Machine-learning estimates, not calculations

We ran estimated HSE06 on a nearest-neighbor pair of interstitial Be and an In atom occupying a Hf site in monoclinic HfO2 and found that its complex binding energy with E_F at mid-gap is 0.84 eV.

When a complex of the Fe interstitial and a single Fe interstitial at nearest-neighbour separation in diamond cubic Si is calculated with ML-HSE06, the binding energy (positive if they attract) (Fe_i(0) + Fe_i(+1) → Fe_i–Fe_i(+1)) is 0.34 eV.

When a Ga_Al substitution paired with Li substituting for Al in alpha-Al2O3 [R-3c] is calculated with ML-predicted HSE06, the binding energy (positive if they attract) (Ga_Al(0) + Li_Al(-2) → Ga_Al–Li_Al(-2)) is 0.05 eV.

When P in place of one Si atom beside Lu replacing a Si atom in alpha-quartz SiO2 [P3221] is calculated with ML-HSE06, the binding energy with the Fermi level at the conduction band's bottom is 0.37 eV.

We ran ML-predicted r2SCAN on oxygen migration by the interstitial mechanism in SiC [F-43m] (3C, charge -2) and found that its migration energy is 2.51 eV.

When Cu at a site normally held by Zr paired with the N-on-O substitution at nearest-neighbour distance in monoclinic ZrO2 is calculated with ML-estimated HSE06 (remark: shallow levels aren't counted), the ε(0/-2) above the valence band maximum is 2.63 eV.

When Cl on P's site next to interstitial H in zinc-blende InP is calculated with surrogate HSE06, the pair binding energy for a Fermi level at the valence band's top is -0.5 eV.

When the Na_Zn-Na_Zn pair in zincite (ZnO) is calculated with ML-HSE06, the binding energy for Na_Zn(-1) + Na_Zn(-1) + h⁺ → Na_Zn–Na_Zn(-1) is -0.07 eV.

We ran ML-estimated HSE06 on a complex of Ag replacing a Ga atom and P at a Ga site in InGaZnO4 [P2/m] (an ordered alloy) and found that its binding energy associated with Ag_Ga(-2) + P_Ga(+2) → Ag_Ga–P_Ga(0) is 1.71 eV.

We ran estimated HSE06 on Be on Ga's site next to interstitial N in wurtzite GaN and found that its binding energy of the 0 complex is 1.59 eV.